ML-r2SCAN predicts that Co₃Ni in contact with a-HfO₂ (remark: a learned potential made the glass; this method failed a lab check) has an effective gate work function φm,eff of 4.3 eV.
ML-r2SCAN predicts that Ta₃Be in contact with a-ZrO₂ (remark: a learned potential made the glass; this method failed a lab check) has an effective gate work function φm,eff of 3.9 eV.
ML-r2SCAN predicts that crystalline Nb3VC4 on amorphous ZrO2 with 2 O/nm² between them (remark: a learned potential made the glass; this method failed a lab check) has an effective gate work function φm,eff of 4.2 eV.
ML-r2SCAN predicts that Rh3Ir on amorphous Al2O3 (remark: a learned potential made the glass; this method failed a lab check) has an effective gate work function φm,eff of 4.8 eV.
ML-r2SCAN gives AgAl on amorphous ZrO2 (remark: a learned potential made the glass; this method failed a lab check) an effective gate work function φm,eff of 3.7 eV.
ML-r2SCAN gives WSc in contact with a-HfSiO₄ (remark: a learned potential made the glass; this method failed a lab check) an effective gate work function φm,eff of 3.7 eV.
ML-r2SCAN predicts that largely disordered Pb₃Zr in contact with a-HfSiO₄, with 4.5 interfacial O atoms per nm² (remark: a learned potential made the glass; this method failed a lab check) has an effective gate work function φm,eff of 4.5 eV.
ML-r2SCAN predicts that RhTi in contact with a-ZrO₂, with 2 interfacial O atoms per nm² (remark: a learned potential made the glass; this method failed a lab check) has an effective gate work function φm,eff of 3.9 eV.
ML-r2SCAN predicts that crystalline Hf₃NbN₄ in contact with a-HfO₂, with 4.5 interfacial O atoms per nm² (remark: a learned potential made the glass; this method failed a lab check) has an effective gate work function φm,eff of 4.2 eV.
ML-r2SCAN predicts that Y₃Zr in contact with a-HfSiO₄ (remark: a learned potential made the glass; this method failed a lab check) has an effective gate work function φm,eff of 3.7 eV.
ML-r2SCAN predicts that Sc3Ru on amorphous HfSiO4 (remark: a learned potential made the glass; this method failed a lab check) has an effective gate work function φm,eff of 3.7 eV.
ML-r2SCAN gives crystalline HfMo in contact with a-SiO₂ (remark: a learned potential made the glass; this method failed a lab check) an effective gate work function φm,eff of 3.8 eV.
ML-r2SCAN predicts that Ta3Co on amorphous ZrO2 with 2 O/nm² between them (remark: a learned potential made the glass; this method failed a lab check) has an effective gate work function φm,eff of 3.9 eV.
ML-r2SCAN gives crystalline AgAu on amorphous HfSiO4 (remark: a learned potential made the glass; this method failed a lab check) an effective gate work function φm,eff of 4.8 eV.
ML-r2SCAN gives crystalline ReTa on amorphous ZrO2 (remark: a learned potential made the glass; this method failed a lab check) an effective gate work function φm,eff of 3.8 eV.
ML-r2SCAN gives HfSi in contact with a-HfO₂, with 4.5 interfacial O atoms per nm² (remark: a learned potential made the glass; this method failed a lab check) an effective gate work function φm,eff of 3.9 eV.